Learned estimates of DFT results for materials that may not exist (not simulated directly)

[ML-r²SCAN] K9Li4Er3S9O37 (Pc) (remark: 4f levels left out): predicted band gap = 6.00 eV
[ML-r2SCAN, quasi-harmonic to first order] TaVN2 (R-3m): r2SCAN-calculated average linear thermal expansivity at T = 300 K = 6.1 ×10⁻⁶ K⁻¹
[ML-r2SCAN+rVV10] Sc(0001) on PbWO4(001) (scheelite structure) (remark: this method failed a lab check): work of separation (WoS) = 3.11 J/m^2
[ML-r2SCAN+rVV10] (21-1) C8H8N2OS surface (P-1), from the bulk band edges: IP = 5.58 eV
[ML-r2SCAN+rVV10] Cu24Al7As (Pm-3m), neutral aluminum vacancy, Al-rich chemical potentials: E_f = 1.65 eV
[ML-r²SCAN] glassy Nb0.7Si0.14W0.12Zr0.04O2.47 (remark: a learned potential made the glass): static relative permittivity = 16.4
[ML-r²SCAN] TiTaAlC (P63mc): B_0 = 177 GPa
[ML-r2SCAN+rVV10] ordered K3Ta0.5Nb0.5Te4 (I-43m): predicted band gap = 1.19 eV
[ML-r²SCAN] Al4GeS4 (F-43m): shear modulus of elasticity = 31.7 GPa
[ML-r2SCAN with HSE06 band edges] WB2 on CdS(10-10) (remark: this method failed a lab check): n-type Schottky barrier height = 0.08 eV
[ML-r2SCAN+rVV10] IrSb2O7 (Cc): E_form = -1.27 eV/atom
[ML-r²SCAN] Ba2SrWO6 (C2/m) (remark: without LO-TO splitting): highest phonon wavenumber at q = 0 (without LO–TO splitting) = 809 cm^-1
[ML-r2SCAN+rVV10 with HSE06 band edges] Mo(110)/ZrO2(210) (polar orthorhombic hafnia type) stack: n-type Schottky barrier height = 1.58 eV
[ML-r2SCAN+rVV10 with HSE06 band edges] HfS2(0001) [P-3m1]/WS2(0001) [P63/mmc]: valence band offset ΔE_v (positive if lower in WS2) = -1.34 eV
[ML-r2SCAN+D4] LiCrS2 (Cmc21): B_0 = 65 GPa
[ML-HSE06 + spin-orbit coupling] Si1−xGex (x = 0.0625)/Si1−xGex (x = 0.40625) heterojunction, coherently strained to (110)-oriented GaAs (remark: this method failed a lab check): conduction band offset ΔE_c (positive if lower in Si0.9375Ge0.0625) = 0.22 eV